Approximate values from a learned model (not simulated directly):

Calculations on Sn(OH)Br (Fmmm) with ML-r²SCAN+rVV10 yield an electron effective mass of 0.39 m_e.

Calculations on v_Mn^{0} in Mn3ZnGa (Pm-3m) (manganese chemical potential at its upper limit) with ML-DFT-r2SCAN yield a ΔE_f of 0.80 eV.

Calculations on Sr3CoTi2O9 (P-3m1) with ML-r²SCAN+U yield an electron effective mass of 3.4 m_e.

Calculations on BaCa2Br6 (P2/c) with ML-DFT-r2SCAN yield an ε_∞ (r2SCAN) of 3.11.

With ML-DFT-r2SCAN, we obtain for the (11-2) surface of La3Pt3Al8 (C2/m) a r²SCAN adsorption energy of Cl of -2.37 eV.

With ML-r²SCAN with HSE06 band edges, we obtain for GaN(0001) with a ZrSi overlayer (remark: this method failed a lab check) an electron barrier height of 0.73 eV.

With ML-DFT-r2SCAN, we obtain for a-B15Fe69Mo16 (remark: a learned potential made the glass; the modulus is about 15% above a fully relaxed glass's) a Young's modulus E of 165 GPa.

Calculations on GaTlSb2 (I-42d) with ML-r²SCAN+rVV10 yield an orientation-averaged linear expansion coefficient α(300 K) of 7.0 ppm/°C.

Calculations on La4RhTe3 (P2/c) with ML-r²SCAN+rVV10 yield a plasma energy of 1.51 eV.

Calculations on melt-quenched amorphous Zn0.57Ga0.21In0.12Sn0.1O1.265 with ML-r²SCAN+rVV10 (remark: a learned potential made the glass) yield a Young's modulus E of 103 GPa.

With ML-r²SCAN with HSE06 band edges, we obtain for PtSi on diamond(001) (remark: this method failed a lab check) an electron barrier height of 4.72 eV.

Calculations on monolayer α-In2Se3 (octahedral In down) on Ag(110) with ML-r²SCAN+rVV10 with HSE06 band edges (remark: this method failed a lab check) yield an electron barrier height of -0.57 eV.